Rough figures, taken from calculations and perturbed at random.

Result for a crystalline WYN₂/HfO₂ stack, interfacial oxygen 4.5 nm⁻² (remark: a learned potential made the glass), approximate DFT (r2SCAN) level, unrelaxed work of adhesion: 4.0 J/m^2.
Based on approximate r2SCAN+rVV10, the rigid work of separation for monolayer HfS2 on Pb(100) is estimated at about 0.02 J/m^2.
Using approximate DFT (r2SCAN), we find that the unrelaxed work of adhesion for Nb3Au on amorphous HfSiO4 (remark: a learned potential made the glass) is about 1.62 J/m^2.
We report the approximate DFT (r2SCAN) unrelaxed work of adhesion for a NiSb/Al₂O₃ stack (remark: a learned potential made the glass) as about 0.3 J/m^2.
With exchange and correlation described by approximate DFT (r2SCAN), the unrelaxed work of adhesion for largely disordered SrZr on amorphous Al2O3 (remark: a learned potential made the glass) is about 3.4 J/m^2.
This section concerns an Ir(100) contact to 1L-MoSSe (S side down), whose rigid work of separation in approximate r2SCAN+rVV10 is 2.12 J/m^2.
Note that the approximate DFT (r2SCAN) unrelaxed work of adhesion for largely disordered LaRu on amorphous Al2O3 with 4.5 O/nm² between them (remark: a learned potential made the glass) is about 2.65 J/m^2.
Q: What is the approximate r2SCAN+rVV10 rigid work of separation for a Sn(100) contact to 1L-TiS₃? A: about 0.08 J/m^2.
Within the approximate r2SCAN+rVV10 approximation, the rigid work of separation for a Zn(101̄0) contact to 1L-arsenene takes the value 0.39 J/m^2.
Result for a crystalline Hf₃ZrC₄/Al₂O₃ stack, interfacial oxygen 2 nm⁻² (remark: a learned potential made the glass), approximate DFT (r2SCAN) level, unrelaxed work of adhesion: about 2.60 J/m^2.
